Approximate values from a learned model for materials that may not exist (not simulated directly):

tetragonal intermetallic Ba<sub>4</sub>Mg<sub>3</sub>Al (P4/mmm) was studied in ML-r²SCAN, where its bulk modulus B<sub>0</sub> equals 18.1 GPa. Within ML-r²SCAN+rVV10 on a learned potential's paths, Se diffusion via vacancies in rhombohedral tin selenide (Sn<sub>8</sub>Se<sub>9</sub>) (R-3m) (path: the easiest) is found to have an E<sub>m</sub> of 0.97 eV. Within ML-r²SCAN on a learned potential's paths, Mg diffusion via vacancies in monoclinic Mg<sub>3</sub>Fe<sub>7</sub>Ge<sub>3</sub>BPd (C2/m) (path: the easiest) is found to have an E<sub>m</sub> of 0.86 eV. Within ML-r²SCAN, a-Co–Si–B (40 at.% Co, 35 at.% Si and 25 at.% B) (remark: a learned potential made the glass) is found to have a mass density (ρ) of 6.01 g/cm^3. Within ML-r²SCAN, ZrNi on CdSe(000-1) is found to have an interface energy of -0.46 J/m^2. Ag3AlS3 (P21/c) was studied in ML-HSE, where its estimated electronic band gap equals 1.89 eV. Within ML-r²SCAN with HSE06 band edges, the YPt<sub>2</sub>/3C-SiC (001) metal-semiconductor junction (remark: this method failed a lab check) is found to have a Schottky barrier height for electrons of 0.66 eV. A H interstitial in tetragonal barium zinc nitride (Ba<sub>2</sub>ZnN<sub>2</sub>) (I4/mmm) (in the growth that favours it most) was studied in ML-r²SCAN with HSE06 band edges (remark: further charges may be stable), where its defect formation energy with E<sub>F</sub> halfway between the VBM and CBM equals 0.17 eV. Cu2TeSe3 (P21/c) was studied in ML-r²SCAN+rVV10, where its shear modulus μ equals 18.8 GPa. Within ML-r²SCAN, the VPt/AlP (001) metal-semiconductor junction is found to have an interface energy of 0.83 J/m^2. Fm-3m MgO(100) on Cmcm DyCl3(001) was studied in ML-r²SCAN+rVV10 (remark: this method failed a lab check), where its work of interfacial separation equals 0.20 J/m^2. Ra migration by the vacancy mechanism in RaSi4O9 (P-6c2) (charge: 2, path: the easiest) was studied in ML-HSE06 on a learned potential's paths, where its E<sub>m</sub> equals 2.03 eV. A neutral O-site vacancy in rhombohedral bismuth gallium oxide (BiGaO<sub>3</sub>) (R3c) (O-rich) was studied in ML-r²SCAN+rVV10, where its ΔE<sub>f</sub> equals 4.53 eV. a-As–Sb–Te–S (45 at.% As, 27 at.% Sb, 20 at.% Te and 8 at.% S) was studied in ML-r²SCAN with HSE06's shift (remark: a learned potential made the glass; this method failed a lab check), where its estimated band gap energy by the Tauc method equals 0.54 eV. Within ML-r²SCAN with HSE06 band edges, HfOs on Si(111), with segregated B (remark: this method failed a lab check) is found to have a Schottky barrier height for electrons of 0.47 eV. Within ML-r²SCAN, Sc2In4NiPd5Au12 (P-4m2) is found to have a Drude plasma frequency of 4.74 eV.